Estimates from a network trained on simulations for possibly hypothetical materials (not calculations):

HfNbGaC (P-3m1)
functional: ML-r2SCAN meta-GGA
ΔEf: -0.72 eV/atom

glassy Fe0.76Y0.15Al0.05Hf0.04
functional: ML-r2SCAN meta-GGA
remark: a learned potential made the glass; the modulus is about 15% above a fully relaxed glass's
E-modulus: 97 GPa